{"compound": "Y4HfRh5", "space_group": "C2/m, monoclinic", "method": "ML-r²SCAN", "interband ε2 (0.75 eV)": 49.0}
{"compound": "Au2MgRh", "space_group": "P4/mmm, tetragonal", "method": "ML-r²SCAN", "interband ε2 (0.75 eV)": 28.3}
{"compound": "ScHfSe2", "space_group": "I41/amd, tetragonal", "method": "ML-r²SCAN", "interband ε2 (0.75 eV)": 21.6}
{"compound": "Sc2ZrCo3", "space_group": "P-3m1", "method": "ML-r²SCAN", "interband ε2 (0.75 eV)": 12.1}
{"compound": "CaMg2Ge", "space_group": "P4/nmm, tetragonal", "method": "ML-r²SCAN", "interband ε2 (0.75 eV)": 12.6}
{"compound": "ScMgPd", "space_group": "P-62m", "method": "ML-r²SCAN", "interband ε2 (0.75 eV)": 54}
{"compound": "AlBiTe2", "space_group": "R3m", "method": "ML-r²SCAN+rVV10", "interband ε2 (0.75 eV)": 7.7}
{"compound": "Y5ZnAl4", "space_group": "P4/mmm, tetragonal", "method": "ML-r²SCAN", "interband ε2 (0.75 eV)": 9.7}